ML-r2SCAN gives ScRu3Zr9 (space group C2/m) an interband contribution to ε<sub>2</sub> at 0.5 eV of 92.

ML-r2SCAN predicts that Ba3Nb4Fe15Si11 (space group P21/m) has a N(E<sub>F</sub>) of 0.46 per eV per atom.